Estimated by a model fitted to DFT

At the estimated DFT-HSE06 level, the complex formed by a N atom occupying an O lattice site and a Hf monovacancy (N_O–V_Hf) in hafnium(IV) oxide in Pca2_1 (remark: shallow levels aren't counted) shows an E(3+/0) - E_VBM of 2.13 eV.
According to estimated DFT-HSE06, the complex formed by a Be atom occupying a Ga lattice site and a La atom occupying a Ga lattice site (Be_Ga–La_Ga) in gallium mononitride (remark: shallow levels aren't counted) has an E(0/1-) - E_VBM of 0.91 eV.